Machine-learning estimates, not calculations

According to ML-HSE06, Si at a site normally held by Ga and the Se-on-As substitution on neighbouring sites in In0.5Ga0.5As, with In and Ga in alternate (001) planes (the real alloy is mostly random) has a charge-conserving binding energy for Se_As(+1) + Si_Ga(+1) → Se_As–Si_Ga(+2) of -0.56 eV. At the surrogate HSE06 level, the Na_Si-V_Si complex in beta-Si3N4 shows a pair binding energy (Na_Si(-3) + v_Si(-2) → Na_Si–v_Si(-5)) of -1.09 eV. At the ML-estimated HSE06 level, the first-neighbour pair formed by Lu at a site normally held by Hf and a single Cr interstitial in polar orthorhombic HfO2 shows a binding energy of the pair in charge state 0 of 0.39 eV. At the surrogate HSE06 level, B on Ge's site next to Co on Si's site in zinc-blende SiGe (an ordered alloy) shows a binding energy of the -1 complex of 0.13 eV. At the estimated HSE06 level, a complex of a nickel atom at an interstitial site and an extra, interstitial oxygen atom in 4H-SiC [P63mc] shows a binding energy with pair and constituents neutral of 1.17 eV. According to ML-HSE06, the F_O-P_O complex in zircon-type HfSiO4 has a binding energy (attraction positive) for F_O(+1) + P_O(+3) → F_O–P_O(+4) of -0.54 eV. According to ML-predicted HSE06, Ge on W's site next to Se on S's site in 2H-WS2 [P63/mmc] has a binding energy, neutral complex from neutral partners of -0.08 eV. At the ML-predicted HSE06 level, a complex of Si replacing a Be atom and a Be vacancy in wurtzite BeO shows an energy gain upon Si_Be(+2) + v_Be(0) → Si_Be–v_Be(+2) of 0.34 eV.